Rough figures, taken from calculations and perturbed at random

compound; symmetry; case; theory; remark; result
zinc-blende gallium phosphide; F-43m; Cd_Ga–Si_Ga complex; approximate HSE; -; pairing energy (Cd_Ga[-] + Si_Ga[+] ⇌ (Cd_Ga-Si_Ga)[0], positive means attraction) 0.24 eV
2H-molybdenum disulfide; P6_3/mmc; V_Mo–V_Mo complex; approximate HSE; v_Mo–v_Mo can rearrange into a lower defect; pairing energy (neutral defects, positive means attraction) 2.72 eV
monoclinic HfO2; P21/c; Y on Hf's site next to interstitial Li; approximate HSE; -; pairing energy (Y_Hf[-] + Li_i[+] ⇌ (Y_Hf-Li_i)[0], positive means attraction) 0.07 eV
β-gallium oxide; C2/m; S_O–Si_Ga complex; approximate HSE; "S_O–Si_Ga(+7) may not be converged; the host may rearrange around S_O–Si_Ga(+7); S_O(+4) may not be converged; the host may rearrange around S_O(+4)"; pairing energy (S_O[4+] + Si_Ga[+] + 2 h⁺ ⇌ (S_O-Si_Ga)[7+], positive means attraction) -1.03 eV
baddeleyite (zirconia); -; C_O–F_i complex; approximate HSE; "C_O–F_i(+2) can rearrange into a lower defect; C_O–F_i can rearrange into a lower defect; F_i can rearrange into a lower defect"; pairing energy (C_O[3+] + F_i[-] ⇌ (C_O-F_i)[2+], positive means attraction) 1.97 eV
hafnon (hafnium silicate); -; F_O–F_O complex; approximate HSE; "F_O–F_O(0) has rearranged away from the named sites; the host may rearrange around F_O–F_O(0)"; pairing energy (neutral defects, positive means attraction) 2.18 eV
zinc-blende GaAs; F-43m; Zn on Ga's site next to a vacancy of Ga; approximate HSE; "Zn_Ga–v_Ga can rearrange into a lower defect; v_Ga can rearrange into a lower defect"; pairing energy (Zn_Ga[-] + V_Ga[3-] ⇌ (Zn_Ga-V_Ga)[4-], positive means attraction) -0.9 eV
tetragonal germanium dioxide; -; Sb_Ge–Si_Ge complex; approximate HSE; -; pairing energy (Sb_Ge[+] + Si_Ge[0] ⇌ (Sb_Ge-Si_Ge)[+], positive means attraction) -0.17 eV